Approximate values: calculated results with some random noise added.

This section concerns WGe₂ on top of AlAs(110) (remark: this method failed a lab check: a barrier's change between two contacts on one III–V crystal; this method failed a lab check: a barrier's change between two nitrides or other such compounds on Si or Ge), whose p-type barrier height in approximate r2SCAN with HSE06 band edges is about 0.97 eV.
As for TaNi₃ on top of F-terminated diamond(111) (remark: this method failed its lab check), the p-type barrier height with approximate r2SCAN with HSE06 band edges comes out at 4.22 eV.
Q: What is the approximate r2SCAN with HSE06 band edges p-type barrier height for Nb₅Si₃ on top of Si(100), with segregated Be (remark: this method failed its lab check)? A: about 0.69 eV.
Turning to amorphous Si0.7Mg0.3O1.7 on 4H-SiC (remark: a learned potential made the glass), the approximate r2SCAN with hybrid band edges valence-band offset (4H-SiC minus Si₀.₇Mg₀.₃O₁.₇) amounts to 3.6 eV.
The predicted p-type barrier height for MoN on top of ZnO(101̄0) (remark: this method failed its lab check), using approximate r2SCAN with HSE06 band edges, is 1.78 eV.
Here the p-type barrier height for monolayer antimonene on NbC(100) (remark: this method failed a lab check: a barrier's change between two contacts, against spectra) is given by approximate r2SCAN+rVV10 with HSE06 band edges as about 1.1 eV.
Entry for NaCl-type NdTe(100)/rhombohedral B₆P(101̄1) (remark: this method failed a lab check: a barrier's change between two metals on one substrate; 4f levels left out): approximate r2SCAN+rVV10 with HSE06 band edges p-type barrier height = about 1.86 eV.
For reference, the approximate r2SCAN with HSE06 band edges p-type barrier height for a crystalline RhW gate on a-Al₂O₃, with 2 O/nm² at the interface (remark: a learned potential made the glass; doubtful) is about 4.09 eV.
The entry for 1L GeS on a Mo(111) electrode (remark: the sheet didn't stay whole; this method failed a lab check: a barrier's change between two contacts, against spectra) records the approximate r2SCAN+rVV10 with HSE06 band edges p-type barrier height as 1.6 eV.
The approximate r2SCAN with HSE06 band edges p-type barrier height for a Ni₃Sn gate on a-ZrO₂ (remark: a learned potential made the glass; doubtful) is 3.61 eV.
